Estimated by a model fitted to DFT

When Al on Si's site next to Mn on Ge's site in zinc-blende SiGe in F-43m (an ordered alloy) is calculated with estimated hybrid DFT (HSE06), the binding energy (positive if they attract) (between neutral defects) is 0.88 eV. We ran ML-estimated DFT (r2SCAN) on oxygen-vacancy-assisted migration of oxygen-site bromine in polar orthorhombic HfO2 in Pca21, No. 29 (+1 charge state) and found that its migration barrier is 2.77 eV.